# Values estimated by a neural network for known or invented materials (not first-principles results)

Formula & Functional & Φ$_{Bn}$ [eV] \\
\hline
Sb (0001)/BeAl$_{2}$O$_{4}$ (101) & ML-r2SCAN+rVV10 with HSE06 band edges & 5.20 \\
Pt$_{3}$Sn (111)/rutile-structured TiO$_{2}$ (101) & ML-r2SCAN+rVV10 with HSE06 band edges & 0.62 \\
Na (110)/Si$_{2}$N$_{2}$O (110) & ML-r2SCAN+rVV10 with HSE06 band edges & 3.15 \\
Ru (0001)/Ta$_{2}$O$_{5}$ (100) & ML-r2SCAN+rVV10 with HSE06 band edges & 1.21 \\
Ir (111)/β-gallia-structured Ga$_{2}$O$_{3}$ (010) & ML-r2SCAN+rVV10 with HSE06 band edges & 1.39 \\
Au(111) on LaGaO3(100) (orthorhombic perovskite structure) & ML-r2SCAN+rVV10 with HSE06 band edges & 2.56 \\
RuAl(110) on Ti-ended PbTiO3(100) (tetragonal perovskite structure) & ML-r2SCAN+rVV10 with HSE06 band edges & 0.73 \\
Fe (110)/polar orthorhombic hafnia-structured ZrO$_{2}$ (100) & ML-r2SCAN+rVV10 with HSE06 band edges & 1.44 \\
Al (001)/α-cristobalite-structured SiO$_{2}$ (111) & ML-r2SCAN+rVV10 with HSE06 band edges & 4.20 \\
Rh (001)/BaO (110) & ML-r2SCAN+rVV10 with HSE06 band edges & 1.01 \\
Sn (100)/rutile-structured GeO$_{2}$ (110) & ML-r2SCAN+rVV10 with HSE06 band edges & 0.53 \\
Zr (0001)/LaOCl (001) & ML-r2SCAN+rVV10 with HSE06 band edges & 1.14 \\
Cd(0001) on CeO2(111) (fluorite structure) & ML-r2SCAN+rVV10 with HSE06 band edges & 0.84 \\
Rh(001) on LaOBr(001) (matlockite structure) & ML-r2SCAN+rVV10 with HSE06 band edges & 1.69 \\
Ir(111) on HfSiO4(100) (zircon structure) & ML-r2SCAN+rVV10 with HSE06 band edges & 3.27 \\
In (101)/4H-structured SiC (10$\bar{1}$0) & ML-r2SCAN+rVV10 with HSE06 band edges & 1.63 \\